These calculated values have been blurred a little, so none is exact

Sn on Ge's site next to interstitial O in zinc-blende SiGe (F-43m) (an ordered alloy) was studied in approximate HSE06 (remark: Sn_Ge–O_i(0) can rearrange into a lower defect; Sn_Ge(0) can rearrange into a lower defect), where its binding energy for Sn<sub>Ge</sub><sup>0</sup> + O<sub>i</sub><sup>0</sup> -> (Sn<sub>Ge</sub>-O<sub>i</sub>)<sup>0</sup> (positive means attraction) equals 0.03 eV.
Within approximate HSE06, the Zn<sub>Si</sub>–Bi<sub>Si</sub> pair in Si is found to have a binding energy for Bi<sub>Si</sub><sup>+</sup> + Zn<sub>Si</sub><sup>-</sup> -> (Bi<sub>Si</sub>-Zn<sub>Si</sub>)<sup>0</sup> (positive means attraction) of 0.95 eV.
The Be<sub>Ga</sub>–Be<sub>Ga</sub> pair in Ga1 N1 was studied in approximate HSE06, where its binding energy for Fermi level in the middle of the gap (positive means attraction) equals -0.55 eV.
The O<sub>F</sub>–Na<sub>Ca</sub> pair in Ca1 F2 (Fm-3m) was studied in approximate HSE06 (remark: the host may rearrange around O_F(+2)), where its binding energy for Na<sub>Ca</sub><sup>0</sup> + O<sub>F</sub><sup>2+</sup> -> (Na<sub>Ca</sub>-O<sub>F</sub>)<sup>2+</sup> (positive means attraction) equals 1.26 eV.
The C<sub>B</sub>–C<sub>B</sub> pair in h-BN (P6<sub>3</sub>/mmc) was studied in approximate HSE06, where its binding energy for Fermi level at the valence band maximum (positive means attraction) equals -1.64 eV.
The H<sub>i</sub>–S<sub>C</sub> pair in 4H-SiC was studied in approximate HSE06 (remark: S_C–H_i(+3) is lower with its parts further apart), where its binding energy for Fermi level at the valence band maximum (positive means attraction) equals -0.86 eV.
Within approximate HSE06, the H<sub>i</sub>–Ta<sub>Mo</sub> pair in molybdenite (MoS<sub>2</sub>) (P6<sub>3</sub>/mmc) is found to have a binding energy for Ta<sub>Mo</sub><sup>-</sup> + H<sub>i</sub><sup>0</sup> -> (Ta<sub>Mo</sub>-H<sub>i</sub>)<sup>-</sup> (positive means attraction) of 0.3 eV.
Within approximate HSE06, Al on Hf's site next to Sr on Hf's site in HfZrO4 (Pc) (an ordered alloy) is found to have a binding energy for Al<sub>Hf</sub><sup>-</sup> + Sr<sub>Hf</sub><sup>2-</sup> -> (Al<sub>Hf</sub>-Sr<sub>Hf</sub>)<sup>3-</sup> (positive means attraction) of 0.35 eV.
Within approximate HSE06, the Vac<sub>Se</sub>–Al<sub>Zn</sub> pair in Se1 Zn1 is found to have a binding energy for Fermi level at the valence band maximum (positive means attraction) of -1.19 eV.
Within approximate HSE06, the N<sub>i</sub>–Ga<sub>Al</sub> pair in Al1 N1 is found to have a binding energy for neutral defects (positive means attraction) of -0.46 eV.
The Nb<sub>Ti</sub>–Mg<sub>Ti</sub> pair in tetragonal SrTiO<sub>3</sub> was studied in approximate HSE06 (remark: sensitive to the host's soft mode; the perfect host can distort, which the reference lacks), where its binding energy for Fermi level in the middle of the gap (positive means attraction) equals 0.05 eV.
Within approximate HSE06, the H<sub>i</sub>–Ti<sub>Hf</sub> pair in monoclinic HfO<sub>2</sub> (P2<sub>1</sub>/c) is found to have a binding energy for Ti<sub>Hf</sub><sup>-</sup> + H<sub>i</sub><sup>-</sup> -> (Ti<sub>Hf</sub>-H<sub>i</sub>)<sup>2-</sup> (positive means attraction) of 0.06 eV.